Surrogate-model predictions

Fm-3m La(100) on Fd-3m NdMg2(111) by ML-estimated r²SCAN+rVV10 → work of separation 1.7 J/m²
rhombohedral RbErO2 (10-14)/rhombohedral BaNiF6 (10-10) interface by ML-estimated r²SCAN+rVV10 → work of separation 1.2 J/m²
Ir (001) on a PtSi (111) substrate by ML-estimated r²SCAN+rVV10 (remark: this method has passed no lab check, and failed one on pairs that react) → work of separation 4.2 J/m²
Ba (110) on a polar orthorhombic hafnia-structured HfO2 (100) substrate by ML-estimated r²SCAN+rVV10 (remark: this method failed a lab check: a work of adhesion's change between two substrates) → work of separation 1.3 J/m²
CsCl-type NdZn (111)/cubic HfRu (111) interface by ML-estimated r²SCAN+rVV10 → work of separation 3.6 J/m²
trigonal TiSe2 (0001)/C40 TaGe2 (0001) interface by ML-estimated r²SCAN+rVV10 → work of separation 1 J/m²
orthorhombic PdGe (111)/α-Pt2Si (101) interface by ML-estimated r²SCAN+rVV10 → work of separation 2.4 J/m²
P4/mmm NbRu(111) on C2/c ZrMo2O8(20-1) by ML-estimated r²SCAN+rVV10 (remark: this method failed a lab check: work of separation) → work of separation 2.8 J/m²
tetragonal TiSb2 (101)/tetragonal Nb3Si2 (100) interface by ML-estimated r²SCAN+rVV10 → work of separation 2.9 J/m²
hexagonal Pd2Si (11-21)/orthorhombic BaSiO3 (001) interface by ML-estimated r²SCAN+rVV10 (remark: this method failed a lab check: work of separation) → work of separation 1.2 J/m²
antifluorite Mg2Si (111)/orthorhombic Sr2Nb2O7 (010) interface by ML-estimated r²SCAN+rVV10 → work of separation 1 J/m²
Be(0001) on ZnWO4(010) (wolframite structure) by ML-estimated r²SCAN+rVV10 (remark: this method failed a lab check: a work of adhesion's change between two substrates) → work of separation 1.1 J/m²
P21/c Ca3WO6(001) on Pbcm TlF(001) by ML-estimated r²SCAN+rVV10 → work of separation 1.2 J/m²
tetragonal TaAs (001)/trigonal BaMg2Bi2 (10-11) interface by ML-estimated r²SCAN+rVV10 (remark: this method failed a lab check: work of separation) → work of separation 1.6 J/m²
C15 ZrW2 (111)/bcc W (100) interface by ML-estimated r²SCAN+rVV10 → work of separation 5.7 J/m²
cubic Y2O3 (110)/cubic SrMnO3 (110) interface by ML-estimated r²SCAN+rVV10 → work of separation 1.4 J/m²